Ca2HfO4 in I213, at 300 K; ML-r2SCAN; monoisotopic lattice thermal conductivity: 3.5 W m-1 K-1
a-Al43C17N13O27 (at.%, density 2.765 g/cm³); ML-r2SCAN (remark: a learned potential made the glass); static dielectric constant ε0: 8.8
CoSi(111) contact to VFeSb(110); ML-r2SCAN+rVV10 with HSE06 band edges (remark: this method failed a lab check); n-type Schottky barrier height: 0.63 eV
C16H10CdN6S2 in P-1, (010) face, from the bulk band edges; ML-HSE06; ionization potential: 6.31 eV
Li4NiSn4O12 in P21; ML-r2SCAN; bulk modulus K: 113 GPa
KAlGe3O8 in P-1; ML-r2SCAN; hole effective mass: 8.3 m0
NbPt6Cu5 in Cmmm, Cu_Nb + Nb_Cu antisite pair, charge: 0; ML-r2SCAN; energy cost of swapping two nearby atoms: 0.15 eV
pyrochlore scandium pyrogermanate, Ge on the Sc site, in the growth limit that most favours this defect; ML-r2SCAN with HSE06 band edges (remark: further charges may be stable); formation energy ΔEf with the Fermi level at the center of the bandgap: 1.23 eV